Estimates, from a fitted model

# ML-estimated lattice thermal conductivity [W/(m K)]; ML-estimated Debye temperature Θ_D [kelvin]; ML-estimated highest phonon frequency [cm⁻¹]
Zn2Yb3S4 = 3.28, 270, 291